Crystal	Space group	Case	Theory	Remark	Result
KxNa1−xTaO3 (x = 0.5)/SrxCa1−xZrO3 (x = 0.5) interface, coherently strained to (001)-oriented SrTiO3	-	-	an ML model of a dielectric-dependent hybrid + SOC	this method failed a lab check	hole barrier from the first layer into the second 0.14 eV
MgBe4Cd6O11	Imm2	-	ML-r2SCAN	-	static dielectric constant 11.0
gallium(III) phosphate (GaPO4)	Cmcm, No. 63	interstitial phosphorus (P(i))	ML-r²SCAN with HSE06 band edges	further charges may be stable	transition level above valence band (+1/0) 4.59 eV
Sr5SeO4	I4/mmm, No. 139	-	ML-r2SCAN	-	formation energy -2.80 eV/atom
Nb6V2O7	P4/mmm, No. 123	-	ML-r2SCAN	-	shear modulus 136 GPa
Sr2Pd3S8	C2/m	-	ML-r2SCAN	without LO-TO splitting	highest zone-center phonon 387 cm-1
film of cubic NiAl(110) on trigonal Se(10-10)	-	-	ML-r²SCAN+rVV10 with HSE06 band edges	this method failed a lab check	electron barrier 1.02 eV
AgTaS3 (1 0 2) surface	Pnma, No. 62	from the bulk band edges	ML-HSE06	-	ionization potential 6.12 eV
Fe2SBr2	Fmm2	-	ML-r2SCAN	-	formation energy -0.63 eV/atom
1L-MoTe2 supported on Zn(0001)	-	-	ML-r²SCAN+rVV10 with HSE06 band edges	this method failed a lab check	electron barrier 0.49 eV
LaYSe3	Fddd, No. 70	-	ML-HSE06	-	estimated band gap 1.94 eV
Cr-doped Cu at 400 K	-	-	ML-r2SCAN	-	free energy of segregation to grain boundaries -0.32 eV
YBiO4 (0 0 1) surface	P21/c, No. 14	from the bulk band edges	ML-r2SCAN	-	ionization potential 6.48 eV
Li3Mg4Zn9Pd8	P21/c, No. 14	-	ML-r²SCAN+rVV10	-	shear modulus 35.5 GPa
YbSc3	Pm-3m, No. 221	-	ML-r2SCAN	-	resistivity at 300 K 58 μΩ cm
Ti3VPt2 (1 1 0) surface	Cmmm, No. 65	-	ML-r2SCAN	-	surface energy 2.23 J/m2
Rb8ThMo6O24	Pmn21, No. 31	-	ML-r2SCAN	-	static dielectric constant 8.2
Pb3Ni gate electrode on Al2O3, with 4.5 interfacial O atoms per nm²	-	-	ML-r2SCAN	a learned potential made the glass; this method failed a lab check	effective work function 4.81 eV
Sr2GeSnN4	C2221, No. 20	-	ML-r2SCAN	-	shear modulus 51 GPa
BaSc2S4	P21, No. 4	-	ML-PBE0	-	static dielectric constant 16.3
AlAs1−xPx (x = 0.375)/AlAs1−xSbx (x = 0.25) interface, coherently strained to (110)-oriented GaAs	-	-	ML-HSE06 + SOC	this method failed a lab check	hole barrier from the first layer into the second -0.68 eV
Pm-3m TiRu(110) on Pm-3m BaSnO3(100), fit 2	-	-	ML-r²SCAN+rVV10	this method failed a lab check	work of separation 3.08 J/m²
Mg-doped Ag at 650 K	-	-	ML-r2SCAN	-	free energy of segregation to grain boundaries -0.13 eV
β-Ga2O3(-201) with a Hf3Si2 overlayer	-	-	ML-r2SCAN	-	interface energy -2.87 J/m²